Estimates from a network trained on simulations for possibly hypothetical materials (not first-principles results):

When La(001)/MgF₂(101) (rutile type) is calculated with ML-r2SCAN+rVV10 with HSE06 band edges, the n-type barrier height is 1.79 eV.
We ran ML-RPBE on the (0001) surface plane of Rh₃Mn [R3̄m] and found that its adsorption energy of atomic nitrogen at the GGA-RPBE level is -0.38 eV.
We ran ML-r²SCAN on amorphous SiO2/HfO2 with an oxide layer of 50% Ba and 50% Mo (remark: a learned potential made the glass; this method failed a lab check; the HfO2 is largely crystalline) and found that its shift in threshold voltage is -0.851 V.
When a-LaSiZrON (22.4 at.% La, 11.8 at.% Si, 5.1 at.% Zr, 47.4 at.% O and 13.4 at.% N) is calculated with ML-r2SCAN+rVV10 (remark: a learned potential made the glass), the dens. is 5.38 g cm⁻³.
When the amorphous SiO₂/HfO₂ interface modified by an oxide layer of 75 at.% Th and 25 at.% P on a cation basis is calculated with ML-r²SCAN (remark: a learned potential made the glass; this method failed a lab check; the HfO2 is largely crystalline), the shift in threshold voltage is -0.412 V.
We ran ML-r2SCAN+rVV10 on a-SiLaZrON (22.4 at.% Si, 11 at.% La, 4.6 at.% Zr, 45.3 at.% O and 16.8 at.% N) (remark: a learned potential made the glass) and found that its elastic modulus (E) is 99 GPa.
When the neutral N vacancy (V_N) in Y₄TiN₅ [C2/m] (N-rich conditions) is calculated with ML-r²SCAN, the formation energy is 3.75 eV.
When monolayer PtS2 on Nb(100) is calculated with ML-r2SCAN+rVV10 with HSE06 band edges (remark: this method failed a lab check), the n-type barrier height is 2.01 eV.
When ML ZrS₂ contacted by TiC(100) is calculated with ML-r2SCAN+rVV10 with HSE06 band edges (remark: this method failed a lab check), the n-type barrier height is 0.30 eV.
When the (13-1) surface of Ti2Ta2C3 [C2/m] is calculated with ML-r²SCAN, the work function is 3.90 eV.
We ran ML-r²SCAN on Ca₅Sc₅Zn₇Fe [I4/mcm] and found that its plasma energy is 2.15 eV.
When ML GeS contacted by AuAl₂(111) is calculated with ML-r2SCAN+rVV10, the ideal work of separation (unrelaxed) is 1.24 J m⁻².
We ran ML-HSE06+SOC on the junction between Cd₀.₅₆₂₅Zn₀.₄₃₇₅Se and Al₀.₃₁₂₅In₀.₆₈₇₅As, strained to AlAs₀.₃₇₅Sb₀.₆₂₅ (001) (remark: this method failed a lab check) and found that its conduction band step from the first layer to the second layer is 0.02 eV.
We ran ML-HSE06 on a-SiYTiON (18.6 at.% Si, 15.5 at.% Y, 5.5 at.% Ti, 38 at.% O and 22.3 at.% N) (remark: a learned potential made the glass) and found that its predicted bandgap energy with band tails included is 3.41 eV.
We ran ML-r2SCAN+rVV10 on the (210) surface plane of BaSrAuP [F4̄3m] and found that its surface formation energy is 0.76 J m⁻².
We ran ML-r²SCAN on Sc₆CrAu₂ [P6̄2m] and found that its bulk modulus K is 76 GPa.